Machine-learning estimates, not calculations

{"compound": "monoclinic HfO₂", "space_group": "P2₁/c", "system": "W_Hf-Liᵢ", "method": "ML-estimated HSE", "remark": "shallow levels aren't counted", "(2−/3−) charge transition level below the CBM [eV]": 0.14}
{"compound": "Cu2O", "space_group": "Pn-3m", "system": "Fe migration by the interstitial mechanism, cuprite, charge +2", "method": "ML-estimated r²SCAN", "migration barrier [eV]": 0.57}